Estimated by a model fitted to DFT

orthorhombic Sr$_2$PdO$_3$(001) with an α-GaGeTe(0001) overlayer was studied in estimated r2SCAN+rVV10, where its work of separation equals 0.4 J/m^2. orthorhombic BeSiN$_2$(010) with a trigonal BeF$_2$(10$\bar{1}$0) overlayer was studied in estimated r2SCAN+rVV10, where its work of separation equals 2.3 J/m^2. SiC(100) (F$\bar{4}$3m) with a tetragonal V$_8$N(110) overlayer was studied in estimated r2SCAN+rVV10 (remark: this method failed a lab check: work of separation), where its work of separation equals 6.3 J/m^2. Within estimated r2SCAN+rVV10, tetragonal Ca$_2$ZnN$_2$(001) with a tetragonal BaWO$_4$(001) overlayer is found to have a work of separation of 0.6 J/m^2. Within estimated r2SCAN+rVV10, cubic IrP$_3$(100) with a cubic FeRh(100) overlayer (remark: this method failed a lab check: work of separation) is found to have a work of separation of 4.2 J/m^2. Within estimated r2SCAN+rVV10, P21/m Ir4Si5(100) on P42/nmc ZrO2(101) (remark: this method failed a lab check: work of separation) is found to have a work of separation of 1.7 J/m^2. rhombohedral RbLuO$_2$(10$\bar{1}$4) with a tetragonal Ni$_2$B(101) overlayer was studied in estimated r2SCAN+rVV10 (remark: this method failed a lab check: work of separation), where its work of separation equals 1.3 J/m^2. Within estimated r2SCAN+rVV10, tetragonal Ba$_2$OTe(001) with a 4H-CdBr$_2$(0001) [4H polytype] overlayer is found to have a work of separation of 0.3 J/m^2. chalcopyrite MgGeAs$_2$(100) with an orthorhombic CoGe$_2$(110) overlayer was studied in estimated r2SCAN+rVV10 (remark: this method failed a lab check: work of separation), where its work of separation equals 2 J/m^2. Pnma BiCuS2(001) on P-43m Cu3TaTe4(100) was studied in estimated r2SCAN+rVV10, where its work of separation equals 0.5 J/m^2. Within estimated r2SCAN+rVV10, hexagonal BaAgP(11$\bar{2}$0) with a hexagonal Li$_3$As(0001) overlayer is found to have a work of separation of 0.9 J/m^2. Within estimated r2SCAN+rVV10, cubic RbHgF$_3$(110) with a cubic OsSi(110) overlayer is found to have a work of separation of 2.3 J/m^2. rhombohedral NaNO$_3$(10$\bar{1}$1) with a cubic TbHg(110) overlayer was studied in estimated r2SCAN+rVV10 (remark: this method failed a lab check: work of separation), where its work of separation equals 1.4 J/m^2. Within estimated r2SCAN+rVV10, cubic TiC(100) with a B2 TmTl(110) overlayer is found to have a work of separation of 2.2 J/m^2. I-4 ZnGa2Se4(100) on P21/m HfSe3(001) was studied in estimated r2SCAN+rVV10, where its work of separation equals 0.2 J/m^2. Within estimated r2SCAN+rVV10, monoclinic NdS$_2$(010) with a cubic KMnF$_3$(100) overlayer is found to have a work of separation of 1 J/m^2. Within estimated r2SCAN+rVV10, cubic CdS(100) with a D03-ordered Fe$_3$Al(100) overlayer (remark: this method failed a lab check: work of separation) is found to have a work of separation of 2.3 J/m^2. Within estimated r2SCAN+rVV10, L12 PaIr$_3$(110) with a hexagonal VP(10$\bar{1}$0) overlayer is found to have a work of separation of 3.9 J/m^2. I41/amd Mo2N(001) on P-3m1 HfS2(0001) was studied in estimated r2SCAN+rVV10 (remark: this method failed a lab check: work of separation), where its work of separation equals 1.4 J/m^2. Within estimated r2SCAN+rVV10, Pm-3m VRh3(111) on R3m InSe(0001) (remark: this method failed a lab check: work of separation) is found to have a work of separation of 1.3 J/m^2. Within estimated r2SCAN+rVV10, C2/m Nb6C5(11-1) on Fd-3m LaRh2(111) is found to have a work of separation of 3.1 J/m^2. tetragonal LaOF(001) with an orthorhombic LaRh(001) overlayer was studied in estimated r2SCAN+rVV10 (remark: this method failed a lab check: work of separation), where its work of separation equals 1.2 J/m^2. orthorhombic SiSe$_2$(110) with a cubic RuS$_2$(100) overlayer was studied in estimated r2SCAN+rVV10, where its work of separation equals 0.7 J/m^2. Within estimated r2SCAN+rVV10, tetragonal CuGaTe$_2$(110) with a D03 LaMg$_3$(110) overlayer (remark: this method failed a lab check: work of separation) is found to have a work of separation of 1.4 J/m^2.